We used a machine-learned model to estimate what the named method would give for every value below; these are not calculations or measurements. Some random noise has been added.

The predicted relaxed work of adhesion for the W(110)-on-B-terminated HfB$_{2}$(0001) (aluminium diboride type) interface carrying N at a coverage of 1/4 ML (remark: not checked against measurements), using ML-r²SCAN, is 3.38 J m⁻².
According to ML-r²SCAN, the impurity-modified work of separation for Au(111) on TaSi$_{2}$(10$\bar{1}$1) (C40 type) with S at 1/3 monolayer coverage between them (remark: not checked against measurements) equals 0.3 J m⁻².
For the relaxed interfacial work of separation of the Au(111)/TiN(001) (rock salt type) boundary decorated with an amount of N equivalent to 0.58 ML (remark: not checked against measurements), ML-r²SCAN yields about 0.1 J m⁻².
For the work of separation (relaxed separated slabs minus the joined interface, per unit area, with the impurity on its preferred side) of the Au(111)-on-OsO$_{2}$(110) (rutile type) interface carrying 2.8 H atoms per square nanometre (remark: this method has passed no lab check, and failed one on pairs that react), ML-r2SCAN+rVV10 yields 0.9 J m⁻².
[ML-r²SCAN] The relaxed separation work (lower of the values for leaving the impurity on the film or on the substrate) for the Cr(110)/N-terminated TaN(11$\bar{2}$1) (ε-TaN structure) interface after the addition of a sheet density of 8.6e14 O atoms per cm² (remark: not checked against measurements) is 1.69 J m⁻².
For Ta(110) on ZrN(001) (rock salt type) with Cr at 6.7 atoms per nm² trapped beneath the film (remark: this method has passed no lab check, and failed one on pairs that react), the ML-r2SCAN+rVV10 relaxed interfacial work of separation is about 4.2 J m⁻².
The work of adhesion (energy per area to part the interface into relaxed surfaces, leaving the impurity where the energy is lower) that ML-r²SCAN assigns to a layer of Al(001) on a substrate of Al$_{2}$O$_{3}$(0001) (corundum structure) with 9.2 atoms of C per square nanometre sandwiched between them (remark: not checked against measurements) is 0.5 J m⁻².
According to ML-r²SCAN, the relaxed separation energy per unit area for the Cu(111)/HfSiO$_{4}$(100) (zircon type) junction incorporating 0.14 ML of F (remark: not checked against measurements) equals 0.77 J m⁻².
According to ML-r²SCAN, the relaxed work of separation (impurity left on the energetically preferred surface) for RuB$_{2}$(210) (ruthenium diboride type) covered first with an amount of B equivalent to 0.17 ML and then with RuAl(110) (remark: not checked against measurements) equals 3.3 J m⁻².
Result for Ag(111) in contact with Ti-terminated Ti$_{5}$Si$_{3}$(0001) (Mn5Si3 type) across an interface containing 8.4e14 Cl atoms per square centimetre (remark: not checked against measurements), ML-r²SCAN level, relaxed film-substrate work of separation: 0.1 J m⁻².
